ErFeSn [Pnma] by ML-DFT (r2SCAN) -> unscreened intraband plasma energy 2.14 eV
Pr2SeS2 [I41md] by ML-r2SCAN+rVV10 and r2SCAN -> maximum shear piezoelectric coefficient d 16.6 pC/N
TaCo2 [Fd-3m] by ML-DFT (r2SCAN) -> widest gap in the phonon density of states 12 1/cm
Hf2Ir3In2 [R-3m] by ML-DFT (r2SCAN) -> transverse acoustic velocity 2.14 km/s